Compound & Space group & Case & Functional & Remark & Result \\
\hline
interface of KNbO$_3$ with K$_x$Ag$_{1-x}$SbO$_3$ (x = 0.5), coherently strained to (001)-oriented SrTiO$_3$ & - & - & an ML model of a dielectric-dependent hybrid + spin-orbit coupling & this method failed a lab check & valence band step from K$_{0.5}$Ag$_{0.5}$SbO$_3$ to KNbO$_3$ -0.52 eV \\
InSbO$_3$ & R-3 & (0001) face & ML-r2SCAN meta-GGA & - & surface energy 0.03 J/m² \\
SrCdSiSnP4 & P-1 & - & ML-r2SCANh & - & static dielectric constant 15.1 \\
CrO$_5$Pd & P4/n & - & ML-r2SCAN+U+rVV10 & - & effective mass of electrons 1.81 mₑ \\